Predictions of a model fitted to DFT for materials that may not exist

At the ML-r²SCAN level, hexagonal K₅Ti₂Re₈W₅ in P6̄m2, no. 187 shows a phonon-limited resistivity at 300 K of 43.9 μΩ cm. According to ML-GGA-PBEsol, Cu3CoS4 in I-42m has a phonon-limited resistivity at 300 K of 36.1 μΩ cm. According to ML-r²SCAN, trigonal Hf₂NbC₃ in P3̄m1, no. 164 has a phonon-limited resistivity at 300 K of 25.8 μΩ cm. At the ML-r²SCAN level, monoclinic K₄Ga₉Ge₃B₈ in P2/m, no. 10 shows a phonon-limited resistivity at 300 K of 47 μΩ cm. At the ML-GGA-PBEsol level, tetragonal Hf₂NbBi in P4/mmm, no. 123 shows a phonon-limited resistivity at 300 K of 26.2 μΩ cm. According to ML-r²SCAN, hexagonal ZrCu₅ in P6/mmm, no. 191 has a phonon-limited resistivity at 300 K of 20.1 μΩ cm. At the ML-r²SCAN level, HfNb4C4 in I4/m shows a phonon-limited resistivity at 300 K of 27.9 μΩ cm. At the ML-GGA-PBEsol level, tetragonal CoRh₂ in I4/mmm, no. 139 shows a phonon-limited resistivity at 300 K of 6.5 μΩ cm. At the ML-PBEsol + SOC level, rhombohedral ordered BaCu₃Ga₀.₅Al₀.₅ in R3̄m, no. 166 shows a phonon-limited resistivity at 300 K of 52 μΩ cm. According to ML-r²SCAN, tetragonal Ca₅InSn₄ in P4/mmm, no. 123 has a phonon-limited resistivity at 300 K of 23.4 μΩ cm. According to ML-r²SCAN, triclinic V₅Mo₂Cr₂ in P1̄, no. 2 has a phonon-limited resistivity at 300 K of 30.4 μΩ cm. At the ML-PBEsol + SOC level, rhombohedral Rh₃Pb₂Si₂ in R3̄m, no. 166 shows a phonon-limited resistivity at 300 K of 24.4 μΩ cm.